Machine-learning estimates, not calculations

Q: What does ML-estimated r2SCAN+rVV10 give for an orthorhombic PtGe(101)/tetragonal KN3(100) junction (remark: this method failed a lab check: work of separation)?
A: The work of separation per unit area is 0.6 J/m².

Q: What does ML-estimated r2SCAN+rVV10 give for Fm-3m VN(100) on I-42m Cu2ZnSiTe4(110) (remark: this method failed a lab check: work of separation)?
A: The work of separation per unit area is 0.8 J/m².

Task: estimate the ML-estimated r2SCAN+rVV10 result for a cubic Ca(110)/rhombohedral RbLuSe2(0001) junction (remark: this method failed a lab check: work of separation).
Answer: work of separation per unit area 0.3 J/m²

Q: What does ML-estimated r2SCAN+rVV10 give for Fm-3m PbS(111) on P-3m1 CaMg2As2(0001)?
A: The work of separation per unit area is 0.9 J/m².

Task: estimate the ML-estimated r2SCAN+rVV10 result for a tetragonal Sn(101)/orthorhombic BaMgF4(010) junction (remark: this method failed a lab check: work of separation).
Answer: work of separation per unit area 0.3 J/m²

Q: What does ML-estimated r2SCAN+rVV10 give for an orthorhombic Ti6Ge5(110)/cubic Si(110) junction (remark: this method failed a lab check: work of separation)?
A: The work of separation per unit area is 3.1 J/m².

Q: What does ML-estimated r2SCAN+rVV10 give for a fcc Pb(110)/trigonal GeO2(10-10) junction (remark: this method failed a lab check: work of separation)?
A: The work of separation per unit area is 1.6 J/m².

Q: What does ML-estimated r2SCAN+rVV10 give for the Pt(111)/GeO2(100) (rutile structure) interface (remark: this method failed a lab check: a work of adhesion's change between two substrates)?
A: The interface separation energy is 0.5 J/m².

Q: What does ML-estimated r2SCAN+rVV10 give for a trigonal Tm2O2S(01-11)/trigonal MgI2(0001) junction?
A: The work of separation per unit area is 0.2 J/m².

Q: What does ML-estimated r2SCAN+rVV10 give for R-3m PdCoO2(0001) on Pm-3m PrB6(111)?
A: The work of separation per unit area is 4.2 J/m².

Task: estimate the ML-estimated r2SCAN+rVV10 result for Fd-3m LaPt2(110) on Ibam SiS2(010) (remark: this method failed a lab check: work of separation).
Answer: work of separation per unit area 0.8 J/m²

Task: estimate the ML-estimated r2SCAN+rVV10 result for Im-3m Li(100) on Fm-3m SrF2(110) (remark: this method failed a lab check: work of separation).
Answer: work of separation per unit area 0.7 J/m²

Task: estimate the ML-estimated r2SCAN+rVV10 result for a cubic ZrRh3(100)/bcc Nb(110) junction.
Answer: work of separation per unit area 5.7 J/m²

Q: What does ML-estimated r2SCAN+rVV10 give for P42/mnm MnF2(100) on P63/mmc K3Bi(0001)?
A: The work of separation per unit area is 0.6 J/m².

Q: What does ML-estimated r2SCAN+rVV10 give for a trigonal SrZn2P2(0001)/tetragonal Ba2SnO4(001) junction?
A: The work of separation per unit area is 0.8 J/m².

Task: estimate the ML-estimated r2SCAN+rVV10 result for an AuCu3-type TmIn3(110)/hexagonal WN(10-10) junction.
Answer: work of separation per unit area 1.8 J/m²